Properties predicted by machine learning for materials that may not exist (not calculations)

- RbC2N3 (P21/c), Sr on Rb's site: ML-DD-RSH-CAM (remark: further charges may be stable) (1+/0) donor level above the valence band 5.62 eV
- SnGe7Te8 (R3m), Si on Ge's site: ML-DD-RSH-CAM (remark: further charges may be stable) (1+/0) donor level above the valence band 0.01 eV
- VInO4 (Cmcm, No. 63), hydrogen interstitial defect (H_i): ML-DD-RSH-CAM (remark: further charges may be stable) (1+/0) donor level above the valence band 3.13 eV
- AlZnKS3 (Cc, No. 9), aluminum-on-sulfur antisite (Al_S): ML-DD-RSH-CAM (remark: further charges may be stable) (1+/0) donor level above the valence band 2.86 eV
- Sr2GeO4 (Pnma, No. 62), germanium-site gallium (Ga_Ge): ML-r2SCAN with HSE06 band edges (remark: further charges may be stable) (1+/0) donor level above the valence band 0.94 eV
- MgO2 (Pa-3, No. 205), oxygen-site fluorine (F_O): ML-DFT-HSE06 (remark: further charges may be stable) (1+/0) donor level above the valence band 1.24 eV
- SbP5O14 (Pnma, No. 62), antimony self-interstitial (Sb_i): ML-DD-RSH-CAM (remark: further charges may be stable) (1+/0) donor level above the valence band 4.90 eV
- SrHf2O5 (Amm2), interstitial H: ML-r2SCAN with HSE06 band edges (remark: further charges may be stable) (1+/0) donor level above the valence band 3.87 eV
- In2GaN3 (Cc, No. 9), vacant nitrogen site (Va_N): ML-DD-RSH-CAM (remark: further charges may be stable) (1+/0) donor level above the valence band 1.18 eV
- AgGaO2 (Pna21), Si on Ga's site: ML-r2SCAN with HSE06 band edges (remark: further charges may be stable) (1+/0) donor level above the valence band 1.67 eV
- CdCu2GeS4 (Pmn21, No. 31), copper-site cobalt (Co_Cu): ML-DFT-HSE06 (remark: further charges may be stable) (1+/0) donor level above the valence band 1.16 eV
- MgAg2I4 (Cmmm, No. 65), iodine self-interstitial (I_i): ML-DFT-HSE06 (remark: further charges may be stable) (1+/0) donor level above the valence band 0.97 eV
- BaZn2(AsS4)2 (P21/c), As vacancy: ML-DFT-HSE06 (remark: further charges may be stable) (1+/0) donor level above the valence band 1.58 eV
- Ag3NbS4 (P-43m), interstitial H: ML-DD-RSH-CAM (remark: further charges may be stable) (1+/0) donor level above the valence band 1.68 eV
- Ca7KSi3O12F3 (P31c, No. 159), oxygen-site bromine (Br_O): ML-r2SCAN with HSE06 band edges (remark: further charges may be stable) (1+/0) donor level above the valence band 5.33 eV
- LaAs3O9 (P21/m, No. 11), arsenic self-interstitial (As_i): ML-DFT-HSE06 (remark: further charges may be stable) (1+/0) donor level above the valence band 3.96 eV
- GaAs (F-43m), Cr on Ga's site: ML-DFT-HSE06 (remark: further charges may be stable) (1+/0) donor level above the valence band 0.07 eV
- TlRbO2 (R-3m, No. 166), oxygen-site fluorine (F_O): ML-r2SCAN with HSE06 band edges (remark: further charges may be stable) (1+/0) donor level above the valence band 1.98 eV
- Zn4Cs2Se3S2 (P4/mmm, No. 123), sulfur-on-zinc antisite (S_Zn): ML-DFT-HSE06 (remark: further charges may be stable) (1+/0) donor level above the valence band 0.41 eV
- Pb3PtCu10O14 (C2/c, No. 15), oxygen-site chlorine (Cl_O): ML-r2SCAN with HSE06 band edges (remark: further charges may be stable) (1+/0) donor level above the valence band 1.23 eV
- Cs2Ca3Se4 (P63/mmc), interstitial H: ML-DFT-HSE06 (remark: further charges may be stable) (1+/0) donor level above the valence band 1.55 eV
- CaSr3Te4 (I-42m), Te on Sr's site: ML-r2SCAN+rVV10 with HSE06 band edges (remark: further charges may be stable) (1+/0) donor level above the valence band 0.69 eV
- InGa3P4 (P-43m, No. 215), phosphorus self-interstitial (P_i): ML-r2SCAN with HSE06 band edges (remark: further charges may be stable) (1+/0) donor level above the valence band 0.97 eV
- Cu2BaO2 (I41/amd, No. 141), barium-site lanthanum (La_Ba): ML-r2SCAN with HSE06 band edges (remark: further charges may be stable) (1+/0) donor level above the valence band 2.59 eV